Approximate values from a learned model for real and hypothetical materials (not calculations)

We ran ML-r2SCAN+rVV10 on Ga₃SbS₆ (space group P2₁) and found that its predicted band gap is 2.6 eV.
We ran ML-HSE on PbGa₂S₄ (space group Cccm) and found that its predicted band gap is 3.2 eV.
When a-Nb₀.₃₇Ti₀.₃₂Si₀.₁₇Zr₀.₁₄O₂.₁₉ is calculated with ML-r2SCAN with HSE06's shift (remark: a learned potential made the glass; this method failed a lab check), the predicted optical band gap Eg from the Tauc plot is 4.2 eV.
When Zr6NSe5O21F15 (space group P1) is calculated with ML-r²SCAN, the bulk elastic modulus is 15 GPa.
When a (100) slab of Na₃Ca₃BiB₂O₁₀ (space group Fddd) is calculated with ML-r²SCAN, the ionization potential is 5.0 eV.
When AuAlSn (space group P4/nmm) is calculated with ML-r²SCAN, the formation energy from the elements is -0.2 eV/atom.
We ran ML-r2SCAN+U+rVV10 and HSE06 on FeOBr (space group R32) and found that its ε∞ is 4.5.
We ran ML-r2SCAN+rVV10 with HSE06 band edges on a film of fcc Au (100) on orthorhombic MgB₇ (010) (remark: this method failed a lab check) and found that its Ec − EF at the interface is 1.4 eV.